Estimates, from a fitted model

Columns: ML-estimated static permittivity; ML-estimated maximum zone-centre phonon frequency [cm⁻¹]
K2BaTe2O8 = 12.4 778
Ca2ZnTeO6 (C2/m) = 14.9 751
iron triiodide (FeI3) = 6.6 214
RbYTe3O8 = 16.9 780
EuNd3(FeO3)4 = 27.7 669
Cs2Ni3Ge5O14 = 7.4 921
CsS0.75N2.25 = 6.2 1760
Nb3Os2Cl23 = 5.7 453